Learned estimates of DFT results for known or invented materials:

According to ML-r2SCAN+rVV10 shifted to the HSE06 gap, Ba1 Ca1 F1 Sb1 (space group P4/nmm, tetragonal) has a 589 nm refractive index of 2.9.

At the ML-r2SCAN shifted to the HSE06 gap level, As1 Bi2 Ge3 Na3 O12 (space group P1, triclinic) shows a 589 nm refractive index of 1.9.

At the ML-r2SCAN+rVV10 shifted to the HSE06 gap level, In1 Li3 Te3 (space group Cmc2$_{1}$, orthorhombic) shows a 589 nm refractive index of 2.6.

At the ML-r2SCAN shifted to the HSE06 gap level, Ir1 K2 Na2 O4 (space group P2$_{1}$/c, monoclinic) shows a 589 nm refractive index of 2.0.

At the ML-r2SCAN shifted to the HSE06 gap level, Ruddlesden–Popper Ba$_{3}$Sn$_{2}$O$_{7}$ shows a 589 nm refractive index of 2.0.

According to ML-r2SCAN+rVV10 shifted to the HSE06 gap, C$_{5}$H$_{11}$ClAs$_{4}$O (space group P2$_{1}$, monoclinic) has a 589 nm refractive index of 2.0.

According to ML-r2SCAN shifted to the HSE06 gap, MnSn2AsPdAuO8 (space group P2/c) has a 589 nm refractive index of 2.4.

At the ML-r2SCAN shifted to the HSE06 gap level, alpha-LiGaGeO$_{4}$ shows a 589 nm refractive index of 1.7.

According to ML-r2SCAN+rVV10 shifted to the HSE06 gap, C$_{6}$H$_{5}$ClN$_{2}$ (space group P2$_{1}$/c, monoclinic) has a 589 nm refractive index of 1.9.

At the ML-r2SCAN+U shifted to the HSE06 gap level, Ba2MnVO7 (space group Cm) shows a 589 nm refractive index of 2.1.

According to an ML model of an independent-particle absorption spectrum (r2SCAN, shifted to HSE06's gap), MgTi(BO3)2 (space group R-3) has a 589 nm refractive index of 2.0.

According to ML-r2SCAN+rVV10 shifted to the HSE06 gap, H$_{23}$C$_{21}$Br$_{2}$N$_{7}$F$_{2}$ (space group P-1, triclinic) has a 589 nm refractive index of 1.8.